ML estimates.

1. BaSr2TeO6 in P21/c, #14: ML-r2SCAN m_h* 6.0 m_0
2. Rb2LiNbS4 in P-1, #2: ML-r²SCAN+rVV10 m_h* 2.48 m_0
3. Ba11H20Br3NO3 in P21: ML-r²SCAN+rVV10 m_h* 4.7 m_0
4. K5Ti2F12 in P1, #1: ML-r²SCAN+U m_h* 43 m_0
5. RbCaPSe4 in P21/m, #11: ML-r²SCAN+rVV10 m_h* 1.08 m_0
6. LuGaHfO5 in P2/m, #10: ML-r2SCAN m_h* 2.57 m_0
7. K3RbAu2Bi2 in Pm: ML-r²SCAN+rVV10 m_h* 1.80 m_0
8. K2Cr4O7 in P-31m, #162: ML-r²SCAN+rVV10, averaged at 300 K mean hole effective mass m_h* 8.3 m_0
9. C12H32Br2NiO4Se6 in P-1, #2: ML-r²SCAN+rVV10 m_h* 13.4 m_0
10. CsMnPuO6 in P312: ML-r2SCAN m_h* 5.6 m_0
11. Cs4PbWO6 in Pnma, #62: ML-r2SCAN m_h* 8.4 m_0
12. K3YU2O9 in P-3m1, #164: ML-r²SCAN+U m_h* 2.05 m_0
13. zinc cadmium selenocyanate in I-4, #82: ML-r2SCAN m_h* 6.7 m_0
14. C4H4I2 in P-1, #2: ML-r²SCAN+rVV10 m_h* 2.02 m_0
15. Sr2AlSiP in P21/m, #11: ML-r²SCAN+rVV10 m_h* 0.310 m_0
16. NaSbTe3O12 in P2, #3: ML-r2SCAN m_h* 6.8 m_0